Machine-learning estimates, not calculations

estimated r²SCAN+rVV10 run on Ta3B2(110) covered by TaN(10-11) [P-62m] finished: work per unit area to separate the interface into two free surfaces = 4.57 J m-2
estimated r²SCAN+rVV10 run on Sr2NI(0001) covered by TaB2(10-11) (remark: this method failed a lab check: work of separation) finished: work per unit area to separate the interface into two free surfaces = 0.29 J m-2
estimated r²SCAN+rVV10 run on P4/mmm FePt(100) on R-3c LaAlO3(11-20) (remark: this method failed a lab check: work of separation) finished: work per unit area to separate the interface into two free surfaces = 1.77 J m-2
estimated r²SCAN+rVV10 run on Ni(111) covered by YPt3(110) finished: work per unit area to separate the interface into two free surfaces = 3.94 J m-2
estimated r²SCAN+rVV10 run on Ti3AlN(100) covered by Rh(100) finished: work per unit area to separate the interface into two free surfaces = 5.24 J m-2
estimated r²SCAN+rVV10 run on ZrTe2(0001) covered by Nb5Se4(100) finished: work per unit area to separate the interface into two free surfaces = 0.22 J m-2
estimated r²SCAN+rVV10 run on LaCd(111) covered by PtCoO2(0001) finished: work per unit area to separate the interface into two free surfaces = 4.6 J m-2
estimated r²SCAN+rVV10 run on PtAl(100) covered by Nb2Se(001) finished: work per unit area to separate the interface into two free surfaces = 1.53 J m-2
estimated r²SCAN+rVV10 run on I4/mmm VNi3(001) on Fd-3m La2Sn2O7(100) (remark: this method failed a lab check: work of separation) finished: work per unit area to separate the interface into two free surfaces = 1.95 J m-2
estimated r²SCAN+rVV10 run on Im-3m Cr(100) on Pm-3m ScPd3(111) finished: work per unit area to separate the interface into two free surfaces = 2.97 J m-2
estimated r²SCAN+rVV10 run on YMg(100) covered by TiW(111) [bcc (111)] finished: work per unit area to separate the interface into two free surfaces = 3.31 J m-2
estimated r²SCAN+rVV10 run on CuPd(110) on a tugarinovite-structured MoO2(100) substrate (remark: this method has passed no lab check, and failed one on pairs that react) finished: reversible work per unit area to separate the interface into two free surfaces = 1.63 J m-2